Surrogate-model predictions

surrogate HSE06 hybrid DFT predicts that Hf on Ga's site next to Mn on Ga's site in wurtzite GaN in P63mc has a binding energy (positive if they attract) (Fermi level at the valence band's top) of -0.67 eV.
ML-estimated HSE06 hybrid DFT gives the Na_i-Co_i complex in HfO2 in #29 (remark: shallow levels aren't counted) a transition level above valence band (+3/+2) of 2.61 eV.
ML-estimated HSE06 hybrid DFT gives As on C's site next to interstitial Co in C in Fd-3m a binding energy (positive if they attract) (As_C(+1) + Co_i(0) → As_C–Co_i(+1)) of 0.17 eV.
surrogate HSE06 hybrid DFT predicts that interstitial carbon diffusion in α-quartz GeO2 (net charge +4) has a migration barrier of 1.31 eV.
surrogate HSE06 hybrid DFT gives the Nb_Al-N_O complex in theta-Al2O3 in #12 (remark: shallow levels aren't counted) a transition level above valence band (+2/+1) of 0.51 eV.
ML-HSE06 hybrid DFT predicts that the v_Cu-N_O complex in cuprite (Cu2O) has a binding energy (positive if they attract) (N_O(-1) + v_Cu(-1) → N_O–v_Cu(-2)) of -0.88 eV.
estimated r2SCAN meta-GGA gives interstitial sulfur diffusion in ZnTe (singly positive) a migration barrier of 0.65 eV.
ML-predicted HSE06 hybrid DFT gives interstitial titanium diffusion in 3C-SiC (doubly positive) a migration barrier of 2.5 eV.